Machine-learning estimates, not calculations

Pm3̄m HoTl(110)/Pm3̄m BaNbO₃(100) junction; surrogate r2SCAN+rVV10; ideal work of separation (W_sep): 2.38 J/m^2
Immm V3B4(001) on P63/mmc Hf2S(0001); surrogate r2SCAN+rVV10; ideal work of separation (W_sep): 4.94 J/m^2
I4/mcm diiron boride (211)/Cmcm zirconium digermanide (010) junction; surrogate r2SCAN+rVV10; ideal work of separation (W_sep): 3.24 J/m^2
Cmcm tantalum monoboride (010)/Pnma GaO₂H(100) junction; surrogate r2SCAN+rVV10 (remark: this method failed a lab check: work of separation); ideal work of separation (W_sep): 2.51 J/m^2
nickel monosilicide (210)/cobalt aluminide (110) interface; surrogate r2SCAN+rVV10 (remark: this method has passed no lab check, and failed one on pairs that react); separation work: 3.51 J/m^2
Fm3̄m Co₂MnSi(111)/Cmcm titanium disilicide (010) junction; surrogate r2SCAN+rVV10; ideal work of separation (W_sep): 4.47 J/m^2
I4/mcm pentaniobium trisilicide (110)/Fm3̄m indium monotelluride (110) junction; surrogate r2SCAN+rVV10; ideal work of separation (W_sep): 2.55 J/m^2
P4₂/mnm magnesium bismuthate (110)/F4̄3m silver iodide (100) junction; surrogate r2SCAN+rVV10; ideal work of separation (W_sep): 0.68 J/m^2
Im3̄m vanadium(110)/P4₂/mnm magnesium fluoride (100) junction; surrogate r2SCAN+rVV10 (remark: this method failed a lab check: work of separation); ideal work of separation (W_sep): 0.82 J/m^2
Im3̄m sodium(100)/Fm3̄m calcium selenide (100) junction; surrogate r2SCAN+rVV10 (remark: this method failed a lab check: work of separation); ideal work of separation (W_sep): 0.43 J/m^2
P6/mmm NdGa₂(101̄2)/I4̄ zinc indium telluride (100) junction; surrogate r2SCAN+rVV10 (remark: this method failed a lab check: work of separation); ideal work of separation (W_sep): 1.39 J/m^2
sodium chloride (110)/lead(001) interface; surrogate r2SCAN+rVV10 (remark: this method failed a lab check: a work of adhesion's change between two substrates); separation work: 0.28 J/m^2
Pnnm platinum digermanide (110)/Pnma lanthanum lutetium oxide (100) junction; surrogate r2SCAN+rVV10 (remark: this method failed a lab check: work of separation); ideal work of separation (W_sep): 1.21 J/m^2
I4/mmm Mn₃Ga(001)/R3̄m NaInS₂(101̄4) junction; surrogate r2SCAN+rVV10 (remark: this method failed a lab check: work of separation); ideal work of separation (W_sep): 1.85 J/m^2
P2₁/c Ba₃As₁₄(011)/P3̄m1 magnesium iodide (0001) junction; surrogate r2SCAN+rVV10; ideal work of separation (W_sep): 0.15 J/m^2
Pm3̄m Cu₃Au(110)/P3̄m1 SrZn₂As₂(0001) junction; surrogate r2SCAN+rVV10 (remark: this method failed a lab check: work of separation); ideal work of separation (W_sep): 2.08 J/m^2
Fm3̄m nickel disilicide (111)/P6₃/mmc boron nitride (0001) junction; surrogate r2SCAN+rVV10 (remark: this method failed a lab check: work of separation); ideal work of separation (W_sep): 0.32 J/m^2
Pm3̄n niobium-tin(111)/I4/mmm TiGa₃(001) junction; surrogate r2SCAN+rVV10; ideal work of separation (W_sep): 3.29 J/m^2
Immm V₃B₄(112)/P6₃/mmc ruthenium(101̄1) junction; surrogate r2SCAN+rVV10; ideal work of separation (W_sep): 5.42 J/m^2
Im3̄m sodium(100)/Pm3̄m YPt₃(110) junction; surrogate r2SCAN+rVV10; ideal work of separation (W_sep): 2.24 J/m^2
Pmn2₁ Cu₂CdSiS₄(010)/Cmce iron disilicide (110) junction; surrogate r2SCAN+rVV10; ideal work of separation (W_sep): 1.24 J/m^2
I4/mmm tungsten disilicide (110)/F4̄3m gallium phosphide (110) junction; surrogate r2SCAN+rVV10 (remark: this method failed a lab check: work of separation); ideal work of separation (W_sep): 1.7 J/m^2
diniobium carbide (011̄1)/magnesium(0001) interface; surrogate r2SCAN+rVV10 (remark: this method has passed no lab check, and failed one on pairs that react); separation work: 2.51 J/m^2
P6₃/mmc PtSn(101̄0)/Fd3̄m silicon(100) junction; surrogate r2SCAN+rVV10 (remark: this method failed a lab check: work of separation); ideal work of separation (W_sep): 1.86 J/m^2